Estimated by a model fitted to DFT

Calculations on F-43m LiZnP(110) on Fm-3m ThO2(110) with ML-r2SCAN+rVV10 yield a separation work of 1.48 J m-2.